Calculated results with some random noise added

polar orthorhombic HfO2, complex of Al in place of one Hf atom and a La atom occupying a Hf site
functional: approximate HSE06
remark: the host may rearrange around Al_Hf–La_Hf(0)
fixed-charge binding energy (q = 0): 1.7 eV

SiC (F-43m), Ca interstitial in charge state +2, 3C
functional: approximate r2SCAN
migration barrier (in all three dimensions): 1.23 eV

theta-Al2O3 (C2/m), first-neighbour pair formed by the F_O substitutional defect and an extra H atom between lattice sites
functional: approximate HSE06
neutral complex dissociation energy: 3.61 eV

HfZrO4 (Pc), Mg atom occupying a Hf site paired with a missing O atom, an ordered alloy
functional: approximate HSE06
-2/-4 charge-state transition energy above the VBM: 5.38 eV